# Neural-network predictions for materials that may not exist (not simulated directly)

Within ML-r2SCAN+rVV10, CsLaSiS4 (No. 19) (absolute temperature 300 K) is found to have a κL (isotopically pure) of 0.84 W m-1 K-1.